Approximate values: calculated results with some random noise added.

Approximate r2SCAN formation energy ΔE$_{f}$ per vacancy for the Ge–vacancy pair moving on the Ni sublattice in fcc Ni: 1.8 eV.
Based on approximate r2SCAN, the E(impurity in Ge) − E(impurity in Si) for In in place of Ge or Si at the interface of Ge on Si(110) (1.59×10¹⁴ per cm²) is estimated at -0.50 eV.
Applied to GaGeTe on In2Se3-oct (remark: unreliable, as it has next to no gap; this method failed a lab check: barrier for holes), approximate r2SCAN+rVV10 with HSE06 band edges gives the valence-band offset (In$_{2}$Se$_{3}$-oct minus GaGeTe) as about -0.90 eV.
Property: max. E$_{TS}$ over solute jumps; system: C migration by the vacancy mechanism in HfO2 (Pca21, polar orthorhombic, on O's site, paired with a vacancy of O, charge -2); approximate r2SCAN value: about 2.68 eV.
[approximate r2SCAN] The E$_{seg}$,min for Cd in Ta at 550 K is 0.01 eV.
In the approximate r2SCAN+rVV10 with HSE06 band edges description of a vertical Bi$_{2}$Te$_{2}$Se/ZrNBr heterostructure of monolayers (remark: this method failed a lab check: barrier for holes), the valence-band offset (ZrNBr minus Bi$_{2}$Te$_{2}$Se) is -1.0 eV.
This section concerns $\mathrm{Ti_{Hf}}$–$\mathrm{V_{Hf}}$ in zircon-type HfSiO$_{4}$, whose metastable ε(2-/3-) − E$_{v}$ in approximate HSE06 is 2.86 eV.
For the Sc–vacancy pair moving on the Hf sublattice in polar orthorhombic HfO$_{2}$ (q=-5) (remark: The guest and the vacancy have formal charges of one sign, so they may repel, and be kept together only by the definition; The r2SCAN search in 96 sites also met a path whose top is at only about 2.2 eV), approximate r2SCAN gives the E$_{m}$ (3D, upper bound) as 4.08 eV.
With approximate HSE06, the E$_{c}$ − ε(2+/+) for $\mathrm{S_{N}}$–$\mathrm{V_{N}}$ in cubic BN (remark: S_N–v_N can rearrange into a lower defect) is 2.20 eV.
Note that the approximate HSE06 binding energy E$_{b}$ (neutral pair from neutral constituents, positive means attraction) for $\mathrm{La_{Hf}}$–$\mathrm{Sc_{Hf}}$ in monoclinic Hf1 O4 Zr1 (Pc, an ordered alloy) (remark: the host may rearrange around La_Hf–Sc_Hf(0)) is 1.0 eV.
Applied to $\mathrm{N_{O}}$–$\mathrm{H_{i}}$ in monoclinic HfO$_{2}$, approximate r2SCAN gives the ε(0/2-) − E$_{v}$ as about 4.20 eV.
System: the Ge/Si$_{0.25}$Ge$_{0.75}$(001) heterojunction with Na incorporated interstitially at the interface (0.79×10¹⁴ per cm²) (remark: the alloy is an ordered stand-in); functional: approximate r2SCAN; segregation energy from bulk Ge: -0.01 eV.
The value we adopt for the approximate r2SCAN with HSE06 band edges p-type barrier height of a film of MgPd on GaN(000$\bar{1}$) (remark: this method failed its lab check) is 2.72 eV.
Approximate r2SCAN (VASP, relaxed, spin orbit: False) puts the ΔΦ$_{Bn}$ for Sb substituting for Ge in plane 3 (site 3, 2 Ge and 2 Si neighbors) at the a-Ti$_{0.50}$(Si,Ge)0.50/Si$_{0.5}$Ge$_{0.5}$ interface, sample 9 at about -0.34 eV.
Approximate r2SCAN (VASP, relaxed) predicts the impurity segregation energy from the bulk for Sb substituting for Ge in plane 3 (site 4, 2 Ge and 2 Si neighbors) at the a-Ti$_{0.50}$(Si,Ge)0.50/Si$_{0.5}$Ge$_{0.5}$ interface, sample 3 to be about -0.91 eV.
Within approximate r2SCAN, the ΔE$_{m}$ ([0 1 0] direction) for Mg migration by the vacancy mechanism in TiO2 (I41/amd, anatase, on Ti's site, paired with a vacancy of Ti, charge -6) (remark: The guest and the vacancy have formal charges of one sign, so they may repel, and be kept together only by the definition) comes to 1.80 eV.
With approximate HSE06, the ΔE$_{m}$ for migration in the (0 0 1) plane for Co interstitial migration in wurtzite AlN (q=0, unpaired electrons: 1) (remark: The lowest form's or the saddle's largest moves, in the smaller cell and then in HSE06, add up to over 0.8 Å, so HSE06's value is less sure) is 0.9 eV.
